| Compound | Functional | Remark | Work of separation [J/m²] |
|---|---|---|---|
| ruthenium diphosphide (010) (Pnnm) deposited on gallium phosphide (110) (F-43m) | ML-r2SCAN+rVV10 | this method failed a lab check | 1.4 |